Estimates only: a machine-learned model predicted what each named method would give, and no value below is a calculation or measurement. Some random noise has been added.

Result for an interstitial Nb atom at the interface of ScTaO4 on Si(100) (remark: an idealized interface; a learned potential made the glass), estimated r²SCAN level, segregation energy (final minus initial energy as the dopant leaves the semiconductor interior for the best interface site): 0.01 eV.
According to estimated r²SCAN, the best-site segregation energy for an interstitial Al atom at the boundary between Si(100) and a film of Ni3Sn4 (remark: an idealized interface) equals -1.78 eV.
Estimated r²SCAN | In at a site normally held by Si at the junction of Os and Si(100) (remark: an idealized interface) | best-site segregation energy | -2.2 eV
Estimated r²SCAN interfacial segregation energy (energy at the preferred interface site, taking the semiconductor interior as zero) for interstitial H sitting between the Ti2AlN film and the Si(110) surface (remark: an idealized interface): -1.8 eV.
Turning to one C atom in place of a host Si atom at the Sr5Ge3 (relaxed from COD 8101451)/Si(110) interface (remark: an idealized interface), the estimated r²SCAN minimum segregation energy (interface minus semiconductor interior, at the most favourable site) amounts to -1.21 eV.
Estimated r²SCAN interface segregation energy (referenced to the dopant inside the semiconductor, negative if the best interface site attracts it) for a single Cl interstitial at the Si(100) face beneath a layer of ScB12 (remark: an idealized interface): about -4.3 eV.
The estimated r²SCAN functional places the segregation energy (final minus initial energy as the dopant leaves the semiconductor interior for the best interface site) for Ge at a site normally held by Si at the interface that Si(100) forms with Sc5Sn3 (remark: an idealized interface) at 0.2 eV.
